{"compound": "chromium silicide (Cr5Si2)", "space_group": "I4/mmm", "system": "(116)-oriented surface", "method": "ML-BEEF-vdW, on RPBE's structures", "ΔE_ads of S* (DFT, BEEF-vdW) [eV]": -2.4}
{"compound": "melt-quenched amorphous (SiO2)0.701(Li2O)0.169(Al2O3)0.13", "method": "ML-r²SCAN with HSE06's shift", "remark": "a learned potential made the glass; this method failed a lab check", "predicted Tauc gap [eV]": 6.7}
{"compound": "Ba8PdAu2In", "space_group": "P2/m", "system": "(100) surface", "method": "ML-r²SCAN", "E_surf [J m⁻²]": 0.4}
{"compound": "lead indium telluride (PbIn4Te7)", "space_group": "Pmn21", "system": "native Te interstitial, growth conditions most conducive to defect formation", "method": "ML-r²SCAN+rVV10 with HSE06 band edges", "remark": "further charges may be stable", "defect formation energy E^f for a mid-gap Fermi level [eV]": 0.9}
{"compound": "As1 Au1 S1", "space_group": "Pca21", "system": "I dopant on a S site, growth conditions most conducive to defect formation", "method": "ML-r²SCAN+rVV10 with HSE06 band edges", "remark": "further charges may be stable", "defect formation energy E^f for a mid-gap Fermi level [eV]": 2.0}
{"compound": "Th3In3Ge4N3O3", "space_group": "Immm", "method": "ML-r²SCAN+rVV10", "shear modulus G [GPa]": 39}
{"compound": "copper yttrium sulfide (CuY2S4)", "space_group": "C2/m", "system": "Cu–Y antisite pair, charge: 0", "method": "ML-r²SCAN", "E_f (close antisite pair) [eV]": 1.4}
{"compound": "α-cristobalite-structured SiO2(101) covered by Al3Sc(111)", "method": "ML-r²SCAN+rVV10", "remark": "this method failed a lab check", "work of interfacial separation per unit area [J m⁻²]": 0.2}
{"compound": "Al3 Cu2 O9 Ru1 Sr1", "space_group": "I4/mcm", "method": "ML-r²SCAN", "mh [m₀]": 6}
{"compound": "Au1 Bi4 O8 S1 Y1", "space_group": "P21", "method": "ML-r²SCAN", "remark": "without LO-TO splitting", "ω_max(Γ) [cm^-1]": 701}
{"compound": "film of SrSn2As2(0001) on Si2N2O(110)", "method": "ML-r²SCAN+rVV10", "remark": "this method failed a lab check", "interface separation energy [J m⁻²]": 0.8}
{"compound": "Cd2AsCl2", "space_group": "P21/c", "system": "O on Cl's site", "method": "ML-HSE06", "remark": "further charges may be stable", "acceptor ionization energy (0/1−) [eV]": 0.0}
{"compound": "cesium rubidium beryllium arsenide (Cs2Rb2BeAs2)", "space_group": "P212121", "system": "(001)-oriented surface, from the bulk band edges", "method": "ML-r²SCAN+rVV10", "ionization potential [eV]": 1.8}
{"compound": "B2 O6 Sr1 Zr1", "space_group": "R-3", "method": "ML-r²SCAN+rVV10", "electron effective mass m* [m₀]": 2.0}
{"compound": "Co6 Ga3 Sb7 Sr6 Ta6", "space_group": "Cm", "method": "ML-HSE06", "predicted band gap Eg [eV]": 0.3}
{"compound": "RbTi2O4", "space_group": "P-1", "method": "ML-r²SCAN", "formation energy per atom [eV/atom]": -3.0}